## junction between In0.375Ga0.625As0.625P0.375 and MgS1−xSex (x = 0.1875) on a (001) In0.5Al0.5As substrate
ML-HSE06+SOC results
remark: this method failed a lab check
electron barrier from the first layer into the second: 0.92 eV

## Ge0.9Er0.1O1.95/GaN
ML-r2SCAN with hybrid band edges results
remark: a learned potential made the glass; this method failed a lab check; 4f levels left out
electron barrier: 1.00 eV

## SiRh2PdB (#123)
ML-r²SCAN results
bulk modulus: 224 GPa

## MgZn2Te3 (Cc)
ML-r2SCAN and r2SCAN+rVV10 results
static permittivity: 9.2

## In(101) on CaCO3(10−14) (calcite structure)
ML-r2SCAN+rVV10 results
remark: this method failed a lab check
work of separation: 0.37 J/m²

## Bi3Ga5O12 (#230), nitrogen replacing oxygen (NO)
ML-r2SCAN with HSE06 band edges results
remark: further charges may be stable
transition level above valence band (0/-1): 0.96 eV

## ScSbTe3 (#62), missing tellurium atom (VTe)
ML-DD-RSH-CAM results
remark: further charges may be stable
transition level above valence band (0/-1): 0.65 eV

## Ti3FeAl2C (#227)
ML-r²SCAN results
shear modulus: 116 GPa

## monolayer Sb2Te3 on a Ru(10-10) electrode
ML-r2SCAN+rVV10 results
unrelaxed work of separation: 3.45 J/m²

## Tl3LaS3 (#11), lanthanum vacancy (V(La)) diffusion, ion charge: 2, path: the easiest
ML-r2SCAN+rVV10 on a learned potential's paths results
migration barrier: 1.51 eV

## Sn2MgPt2(0 1 1) surface (#71)
ML-r²SCAN results
work function: 4.23 eV

## CaZrO3(100) contacted by Ti3Al(0001)
ML-r2SCAN+rVV10 with HSE06 band edges results
remark: this method failed a lab check
electron barrier: 0.75 eV